These calculated values have been blurred a little, so none is exact

Within approximate r2SCAN, the C interstitial with charge +2 in ZnO (P63mc) (wurtzite) is found to have a migration barrier (within the (0 0 1) plane) of 0.98 eV.
Y_Zr + V_Zr complex in the -5 charge state in ZrO2 (tetragonal) was studied in approximate r2SCAN (remark: r2SCAN's barrier changed by -0.88 eV from the smaller supercell to the larger, so it may not be converged in the cell's size; The guest and the vacancy have formal charges of one sign, so they may repel, and be kept together only by the definition; With this defect the whole of the smaller supercell can distort from the tetragonal structure, and fall in r2SCAN by 0.9 eV; The lowest form's or the saddle's largest moves, in the smaller cell and then in HSE06, add up to over 0.8 Å, so HSE06's value is less sure), where its migration barrier (within the (0 0 1) plane) equals 2.84 eV.